Estimates, from a fitted model

For each compound: ML-estimated room-temperature thermal conductivity [W/(cm K)]; ML-estimated modulus of compression [GPa]; ML-estimated energy of formation [eV/atom]; ML-estimated Young modulus [gigapascals]; ML-estimated hardness [GPa]
As2CaCr2 = 0.179 66 -0.60 78 3.8
Gd2Te3Ni6Pd3Bi3 = 0.086 89 -0.52 86 3.2
HfNiSb = 0.110 131 -0.67 159 5.2
AgAlAs2O7 = 0.0251 90 -1.7 114 6.8
In2BN3 = 0.142 170 -0.33 206 11
SrBr2O6 = 0.0163 31.9 -0.8 41.7 1.9
Mg8Zn2PtRuO14 = 0.0420 156 -2.4 189 11
TlScP2O7 = 0.0218 57 -2.7 90 5.2
Mn3S6Si2 = 0.0293 42.8 -0.9 61 2.8
Ta3S = 0.0279 219 -0.53 233 9
Ca0.25Sr0.75TcO3 = 0.0328 159 -2.5 204 10
Li2HfMoO6 = 0.0287 111 -2.7 164 6.6
Ba0.97Ga4Cd0.03Se7 = 0.0063 40.3 -1.1 55 3.7
Ag2YDyF8 = 0.0116 82 -3.3 72 2.2
Tl9BiSe6 = 0.00368 27.7 -0.34 32.5 0.8
Cs2CdSe2 = 0.0063 18.2 -1.2 21.1 0.75
Ba3HfTe5 = 0.0052 32.6 -1.7 45.8 1.7
Sr3MgH8 = 0.0337 43.4 -0.52 76 3.8
Yb0.83Sc1.17Si2O7 = 0.051 159 -3.5 202 11
AlBiS3 = 0.0095 37.8 -0.80 49.2 1.9
GdSi2HO6 = 0.0278 99 -3.1 123 7.7
CoCrO2 = 0.101 175 -1.8 196 9
LaCrSe2O (C2/m, monoclinic) = 0.0187 89 -2.1 103 4.5
NbAg3S4 = 0.0110 25.6 -0.52 30.5 1.4